Surrogate-model predictions

Q: What does ML-HSE06 hybrid DFT give for N-site Se next to Al-site Fe ($\mathrm{Se_{N}}$–$\mathrm{Fe_{Al}}$) in aluminium nitride (remark: shallow levels aren't counted)?
A: The transition level ε(2+/+) measured down from the CBM is 5.45 eV.

Q: What does surrogate HSE06 hybrid DFT give for As on Hf's site next to W on Hf's site in HfO2 [Pca21] (remark: shallow levels aren't counted)?
A: The transition level ε(+/0) measured down from the CBM is 2.88 eV.

Task: estimate the ML-estimated HSE06 hybrid DFT result for C on B's site next to Si on B's site in h-BN [P63/mmc] (remark: shallow levels aren't counted).
Answer: transition level ε(2+/+) measured down from the CBM 3.31 eV

Q: What does ML-estimated HSE06 hybrid DFT give for a Mn interstitial next to Si-site Al ($\mathrm{Mn_{i}}$–$\mathrm{Al_{Si}}$) in 3C-carborundum (remark: shallow levels aren't counted)?
A: The transition level ε(2+/+) measured down from the CBM is 1.74 eV.

Q: What does ML-HSE06 hybrid DFT give for Ga on Y's site next to interstitial O in cubic Y2O3 [Ia-3] (remark: shallow levels aren't counted)?
A: The transition level ε(2+/+) measured down from the CBM is 4.81 eV.

Task: estimate the ML-HSE06 hybrid DFT result for a F interstitial next to Ga-site Zn ($\mathrm{F_{i}}$–$\mathrm{Zn_{Ga}}$) in monoclinic gallium sesquioxide (remark: shallow levels aren't counted).
Answer: transition level ε(0/-) measured down from the CBM 2.85 eV

Q: What does estimated HSE06 hybrid DFT give for Mg-site Ti next to Mg-site Al ($\mathrm{Ti_{Mg}}$–$\mathrm{Al_{Mg}}$) in magnesium monoxide (remark: shallow levels aren't counted)?
A: The transition level ε(2+/+) measured down from the CBM is 2.03 eV.

Task: estimate the estimated HSE06 hybrid DFT result for a Ni interstitial next to Ga-site In ($\mathrm{Ni_{i}}$–$\mathrm{In_{Ga}}$) in gallium monophosphide (remark: shallow levels aren't counted).
Answer: transition level ε(+/0) measured down from the CBM 1.7 eV

Task: estimate the ML-predicted HSE06 hybrid DFT result for a Ni interstitial next to Mo-site Y ($\mathrm{Ni_{i}}$–$\mathrm{Y_{Mo}}$) in molybdenite (moly disulfide) [#194] (remark: shallow levels aren't counted).
Answer: transition level ε(0/-) measured down from the CBM 1.22 eV

Task: estimate the estimated HSE06 hybrid DFT result for substitutional S next to substitutional Ag ($\mathrm{S_{Ge}}$–$\mathrm{Ag_{Ge}}$) in germanium (remark: shallow levels aren't counted).
Answer: transition level ε(+/0) measured down from the CBM 0.6 eV

Task: estimate the estimated HSE06 hybrid DFT result for a C interstitial next to O-site C ($\mathrm{C_{i}}$–$\mathrm{C_{O}}$) in wurtzite beryllium monoxide [#186] (remark: shallow levels aren't counted).
Answer: transition level ε(2-/4-) measured down from the CBM 1.48 eV

Q: What does surrogate HSE06 hybrid DFT give for Y on Zn's site next to interstitial Cu in wurtzite ZnO [P63mc] (remark: shallow levels aren't counted)?
A: The transition level ε(3+/2+) measured down from the CBM is 2.19 eV.

Q: What does ML-estimated HSE06 hybrid DFT give for a Mn interstitial next to N-site C ($\mathrm{Mn_{i}}$–$\mathrm{C_{N}}$) in gallium mononitride (remark: shallow levels aren't counted)?
A: The transition level ε(0/-) measured down from the CBM is 0.07 eV.